Q: What does ML-r2SCAN and r2SCAN+rVV10 give for monoclinic As₂In₇P₆Te₂Tl in P2₁, no. 4?
A: The static dielectric constant is 16.

Task: estimate the ML-DFT-r2SCAN result for monoclinic CuInO₄Sr₂ in P2₁/c, no. 14.
Answer: static dielectric constant 12

Q: What does ML-DFT-r2SCAN give for ZnSnF6 in R-3?
A: The static dielectric constant is 5.9.

Q: What does ML-DFT-r2SCAN give for monoclinic N₃ScW in P2₁/m, no. 11?
A: The static dielectric constant is 20.

Task: estimate the ML-DFT-r2SCAN result for Ca2Nb2O7 in C2/m.
Answer: static dielectric constant 10

Q: What does ML-r2SCAN and r2SCAN+rVV10 give for trigonal Br₆HgPu₂ in P31c, no. 159?
A: The static dielectric constant is 9.

Q: What does ML-r2SCAN and HSE06 give for Pb(SO4)F2 in P4bm?
A: The static dielectric constant is 8.

Task: estimate the ML-r2SCANh result for CaHfN2 in R-3m.
Answer: static dielectric constant 55

Q: What does ML-DFT-r2SCAN give for CaSr3Si2 in Pmc21?
A: The static dielectric constant is 26.

Q: What does ML-r2SCAN and r2SCAN+rVV10 give for orthorhombic BaGeLi₂S₄ in I222, no. 23?
A: The static dielectric constant is 9.

Q: What does ML-DFT-r2SCAN give for TiGe7O16 in Cmmm?
A: The static dielectric constant is 17.

Task: estimate the ML-DFT-r2SCAN result for tetragonal Be₂CuGaSe₄ in I-42m, no. 121.
Answer: static dielectric constant 9

Q: What does ML-r2SCAN and r2SCAN+rVV10 give for Ga7Al7BiAs13 in R3?
A: The static dielectric constant is 12.

Task: estimate the ML-DFT-r2SCAN result for monoclinic La₂O₄Pb in Cm, no. 8.
Answer: static dielectric constant 31

Q: What does ML-DFT-r2SCAN give for KNdTe4 in P4/nbm?
A: The static dielectric constant is 13.

Task: estimate the ML-DFT-r2SCAN result for cubic O₅Se₁₅Sr₈Zn₁₂ in P-43m, no. 215.
Answer: static dielectric constant 12

Q: What does ML-HSEsol give for Ba2AsCl in R-3m?
A: The static dielectric constant is 15.

Q: What does ML-r2SCANh give for orthorhombic HgTe₅Zr₂ in Pnma, no. 62?
A: The static dielectric constant is 22.

Task: estimate the ML-r2SCAN and HSE06 result for trigonal Bi₂In₂S₃Se₃ in P3₁, no. 144.
Answer: static dielectric constant 33

Task: estimate the ML-r2SCAN+rVV10 and PBEsol+U result for In2VTe4 in P-3m1.
Answer: static dielectric constant 12

Q: What does ML-r2SCAN and r2SCAN+rVV10 give for rhombohedral S₂TbTl in R-3m, no. 166?
A: The static dielectric constant is 22.

Q: What does ML-r2SCAN+U and HSE06 give for rhombohedral SrTe₈V₂Zn₂ in R-3, no. 148?
A: The static dielectric constant is 20.

Task: estimate the ML-r2SCAN+rVV10 result for orthorhombic BaCdGeS₄ in Ama2, no. 40.
Answer: static dielectric constant 9

Q: What does ML-DFT-r2SCAN give for Ga2WN4 in P-3?
A: The static dielectric constant is 11.